Task: estimate the ML-r²SCAN shifted to the HSE06 gap result for AgF₆Sr [P1̄, #2].
Answer: α at 589 nm (direct transitions only) 0 per μm

Q: What does ML-r²SCAN+U+rVV10 shifted to the HSE06 gap give for NiO₆Pd₂ [P3̄1m, #162]?
A: The α at 589 nm (direct transitions only) is 0 per μm.